Machine-learning estimates, not calculations

P-3m1 ZrS2(0001) on Fdd2 Ba3P4(010) by ML-predicted r2SCAN+rVV10 → work of separation 0.69 J/m²
fcc Rh (110)/trigonal AgScSe2 (0001) interface by ML-predicted r2SCAN+rVV10 (remark: this method failed a lab check: work of separation) → work of separation 1.96 J/m²
Cmcm CaAg(111) on P42/mnm TaO2(100) by ML-predicted r2SCAN+rVV10 → work of separation 1.29 J/m²
cubic Ca (100)/antiperovskite Ti3InN (100) interface by ML-predicted r2SCAN+rVV10 → work of separation 1.41 J/m²
tetragonal FePd (101)/hexagonal CdS (10-10) interface by ML-predicted r2SCAN+rVV10 (remark: this method failed a lab check: work of separation) → work of separation 1.35 J/m²
orthorhombic Nb2C (201)/cubic YH2 (111) interface by ML-predicted r2SCAN+rVV10 → work of separation 2.49 J/m²
Fd-3m LiGa(110) on R32 Ni3Se2(01-12) by ML-predicted r2SCAN+rVV10 → work of separation 1.66 J/m²
NiAl (110)/Ti-terminated Ti2AlC (0001) stack by ML-predicted r2SCAN+rVV10 (remark: this method has passed no lab check, and failed one on pairs that react) → work of separation 4.23 J/m²
δ-Ni2Si (101)/hexagonal AuSn (10-10) interface by ML-predicted r2SCAN+rVV10 → work of separation 2.07 J/m²
rhombohedral RbErS2 (0001)/trigonal MgBe2N2 (0001) interface by ML-predicted r2SCAN+rVV10 → work of separation 0.19 J/m²
Cmc21 Ag2GeS3(110) on P63mc InN(0001)A by ML-predicted r2SCAN+rVV10 → work of separation 1.63 J/m²
hexagonal NbAu2 (10-10)/fcc Pd (100) interface by ML-predicted r2SCAN+rVV10 → work of separation 5.37 J/m²